# Values estimated by a neural network for materials that may not exist (not calculations)

ML-r2SCAN predicts that MgZn5Ga8 (space group I-4) has a plasma energy ħω_p of 4.89 eV. ML-r2SCAN gives the TiAl/Ga2AsP(110) interface an interface energy of 0.29 J/m2. ML-r²SCAN+rVV10 with HSE06 band edges predicts that Cl on S's site in C19H20S (space group Cmc21) (remark: further charges may be stable) has a charge-state transition level (0/-1) referenced to the VBM of 3.75 eV. ML-r²SCAN+rVV10 gives Eu2 Y1 (space group I4/mmm) a bulk modulus B of 20.8 GPa.